# A fitted model's guesses for known or invented materials (not calculations)

ML-r2SCAN run on Sr₆Np₂Ta₃Ga₃Te₁₈O₆ (C2/m), (20-1)-oriented surface finished: surface energy = 0.21 J/m²